Calculated results with some random noise added

Within approximate HSE06, a complex of the Cl_C substitutional defect and one B atom in place of a host C atom at nearest-neighbour separation in 4H-SiC is found to have a transition level above valence band (+2/+1) of 2.78 eV.